{"formula": "CaLaAl5Ga5Co12", "sg": "I4/mmm", "xc": "ML-r²SCAN", "lowest plasma frequency [eV]": 1.94}
{"formula": "Ti5GaSi2", "sg": "Pbam", "xc": "ML-r²SCAN", "lowest plasma frequency [eV]": 1.83}
{"formula": "Ba4CaMg4Ni", "sg": "P1", "xc": "ML-r²SCAN", "lowest plasma frequency [eV]": 1.63}
{"formula": "ZnAgGa4", "sg": "Cmmm", "xc": "ML-r²SCAN", "lowest plasma frequency [eV]": 7.69}
{"formula": "MgPtAl4Os2", "sg": "R-3m", "xc": "ML-r²SCAN", "lowest plasma frequency [eV]": 3.30}
{"formula": "Ba2Ag2Al15", "sg": "R-3m", "xc": "ML-r²SCAN", "lowest plasma frequency [eV]": 3.91}
{"formula": "Hf2V3Ni", "sg": "R-3m", "xc": "ML-r²SCAN", "lowest plasma frequency [eV]": 2.73}
{"formula": "YSc", "sg": "P4/mmm", "xc": "ML-r²SCAN", "lowest plasma frequency [eV]": 2.27}
{"formula": "BaGaSb", "sg": "P-6m2", "xc": "ML-r²SCAN+rVV10", "lowest plasma frequency [eV]": 0.74}
{"formula": "MgTiZn2", "sg": "P4/mmm", "xc": "ML-r²SCAN", "lowest plasma frequency [eV]": 3.80}
{"formula": "Y5Rh2Si", "sg": "I4/mcm", "xc": "ML-r²SCAN", "lowest plasma frequency [eV]": 2.09}
{"formula": "La8Ga4Si2Ge", "sg": "P4/mmm", "xc": "ML-r²SCAN", "lowest plasma frequency [eV]": 1.64}
{"formula": "TiPd2Zn6", "sg": "C2/m", "xc": "ML-r²SCAN", "lowest plasma frequency [eV]": 3.61}
{"formula": "Co2AgSc6", "sg": "C2/m", "xc": "ML-r²SCAN", "lowest plasma frequency [eV]": 1.41}
{"formula": "Sr2Rh3AuGa4", "sg": "P-4m2", "xc": "ML-r²SCAN", "lowest plasma frequency [eV]": 3.19}
{"formula": "Mn2Hf6Ag", "sg": "C2/m", "xc": "ML-r²SCAN", "lowest plasma frequency [eV]": 1.81}
{"formula": "GaSe2", "sg": "Cmcm", "xc": "ML-r²SCAN+rVV10", "lowest plasma frequency [eV]": 0.56}
{"formula": "Ba14YMg", "sg": "Amm2", "xc": "ML-r²SCAN", "lowest plasma frequency [eV]": 0.84}
{"formula": "Al2FeCoNi2Pd2", "sg": "Pmmn", "xc": "ML-r²SCAN", "lowest plasma frequency [eV]": 3.92}
{"formula": "MnRh6Zn5", "sg": "Cmmm", "xc": "ML-r²SCAN", "lowest plasma frequency [eV]": 3.66}
{"formula": "Mg4PdSn3", "sg": "P4/mmm", "xc": "ML-r²SCAN", "lowest plasma frequency [eV]": 6.01}
{"formula": "Ba3HfGa6Pd2", "sg": "P-3m1", "xc": "ML-r²SCAN", "lowest plasma frequency [eV]": 2.09}
{"formula": "Y5CdSn3", "sg": "P6_3/mcm", "xc": "ML-r²SCAN", "lowest plasma frequency [eV]": 1.76}
{"formula": "YAgAl2", "sg": "Cmcm", "xc": "ML-r²SCAN", "lowest plasma frequency [eV]": 3.56}
{"formula": "Gd2Fe2Si2C", "sg": "C2/m", "xc": "ML-r²SCAN", "lowest plasma frequency [eV]": 1.29}
{"formula": "CeScUPd6Pt3", "sg": "Pmmm", "xc": "ML-r²SCAN", "lowest plasma frequency [eV]": 2.16}
{"formula": "AgZr4Se8", "sg": "R-3m", "xc": "ML-r²SCAN+rVV10", "lowest plasma frequency [eV]": 0.79}
{"formula": "W2TeP", "sg": "P4mm", "xc": "ML-r²SCAN", "lowest plasma frequency [eV]": 1.48}
{"formula": "Ag2FeCoIr2Al2", "sg": "P4/mmm", "xc": "ML-r²SCAN", "lowest plasma frequency [eV]": 3.51}
{"formula": "Mg2PdNi3", "sg": "R-3m", "xc": "ML-r²SCAN", "lowest plasma frequency [eV]": 4.21}
{"formula": "DyFeC2", "sg": "Pnma", "xc": "ML-r²SCAN", "lowest plasma frequency [eV]": 1.32}
{"formula": "La3Fe2Ga3", "sg": "C2/m", "xc": "ML-r²SCAN", "lowest plasma frequency [eV]": 1.96}